{"compound": "amorphous Nb45Si20Ag2Se33", "method": "ML-r2SCAN with HSE06's shift", "remark": "a learned potential made the glass; this method failed a lab check", "estimated Tauc bandgap Eg [eV]": 2.23}
{"compound": "Si-Ba-O-N glass (cation ratio Si:Ba = 74:26, N/(N+O) = 0.47)", "method": "ML-r2SCAN with HSE06's shift", "remark": "a learned potential made the glass; this method failed a lab check", "estimated Tauc bandgap Eg [eV]": 4.64}
{"compound": "Ge–Te–Se glass (19 at.% Ge, 48 at.% Te and 33 at.% Se)", "method": "ML-r2SCAN with HSE06's shift", "remark": "a learned potential made the glass; this method failed a lab check", "estimated Tauc bandgap Eg [eV]": 0.91}
{"compound": "Zn–Te–S glass (28 at.% Zn, 16 at.% Te and 56 at.% S)", "method": "ML-r2SCAN with HSE06's shift", "remark": "a learned potential made the glass; this method failed a lab check", "estimated Tauc bandgap Eg [eV]": 1.36}
{"compound": "Si-Al-O-N glass (cation ratio Si:Al = 72:28, N/(N+O) = 0.58)", "method": "ML-r2SCAN with HSE06's shift", "remark": "a learned potential made the glass; this method failed a lab check", "estimated Tauc bandgap Eg [eV]": 5.04}
{"compound": "LaSiOx glass (La:Si = 52:48)", "method": "ML-r2SCAN with HSE06's shift", "remark": "a learned potential made the glass; this method failed a lab check", "estimated Tauc bandgap Eg [eV]": 6.19}
{"compound": "Si-B-Al-O-N glass (cation ratio Si:B:Al = 42:37:21, N/(N+O) = 0.14)", "method": "ML-r2SCAN with HSE06's shift", "remark": "a learned potential made the glass; this method failed a lab check", "estimated Tauc bandgap Eg [eV]": 6.09}
{"compound": "InSnGeOx glass (In:Sn:Ge = 41:38:21)", "method": "ML-r2SCAN with HSE06's shift", "remark": "a learned potential made the glass; this method failed a lab check", "estimated Tauc bandgap Eg [eV]": 2.38}